TiMgO₃ in P2₁/c, no. 14, temperature: 300 K by ML-r2SCAN meta-GGA => specific-heat-weighted anharmonic phonon linewidth in percent of frequency 1.85